A fitted model's guesses for real and hypothetical materials (not first-principles results).

Task: estimate the ML-r2SCAN with HSE06 band edges result for Sn_Ga in gallium nitride (space group P6₃mc) (remark: further charges may be stable).
Answer: (+/0) CTL below the CBM 0.01 eV

Task: estimate the ML-r2SCAN with HSE06 band edges result for N_O in double perovskite La₂ZnPtO₆ (remark: further charges may be stable).
Answer: (+/0) CTL below the CBM 2.42 eV

Q: What does ML-HSE06 give for interstitial O in LaSbO4 (space group I41/amd) (remark: further charges may be stable)?
A: The (+/0) CTL below the CBM is 3.48 eV.

Task: estimate the ML-r2SCAN+rVV10 with HSE06 band edges result for V_Mo in ordered W₀.₅Mo₀.₅O₂ (space group P6̄m2) (remark: further charges may be stable).
Answer: (+/0) CTL below the CBM 1.25 eV

Task: estimate the ML-HSE06 result for In_Cd in copper cadmium tin sulfide (space group I4̄2m) (remark: further charges may be stable).
Answer: (+/0) CTL below the CBM 0.00 eV

Task: estimate the ML-HSE06 result for Oᵢ in Ti₂PoO₆ (space group C2/m) (remark: further charges may be stable).
Answer: (+/0) CTL below the CBM 2.35 eV

Task: estimate the ML-r2SCAN with HSE06 band edges result for Zn_Cu in Cu₃VS₄ (space group P4̄3m) (remark: further charges may be stable).
Answer: (+/0) CTL below the CBM 1.21 eV

Q: What does ML-DD-RSH-CAM give for Al_Be in BeZnGe₂As₄ (space group I4̄) (remark: further charges may be stable)?
A: The (+/0) CTL below the CBM is 0.00 eV.

Q: What does ML-HSE06 give for V_P in gallium phosphide (space group F4̄3m) (remark: further charges may be stable)?
A: The (+/0) CTL below the CBM is 1.01 eV.

Task: estimate the ML-HSE06 result for Hᵢ in CaSiAsP (space group I2₁2₁2₁) (remark: further charges may be stable).
Answer: (+/0) CTL below the CBM 0.71 eV

Q: What does ML-DD-RSH-CAM give for Y_Cd in Cu₂CdGeSe₂S₂ (space group Fmm2) (remark: further charges may be stable)?
A: The (+/0) CTL below the CBM is 0.07 eV.

Task: estimate the ML-DD-RSH-CAM result for Zr_Sb in Na₃SbO₃ (space group I4̄3m) (remark: further charges may be stable).
Answer: (+/0) CTL below the CBM 1.89 eV